Estimates from a network trained on simulations (not simulated directly):

ML-r2SCAN+rVV10 run on SrGe2S5 (Fd-3m) finished: electron band mass = 0.95 m₀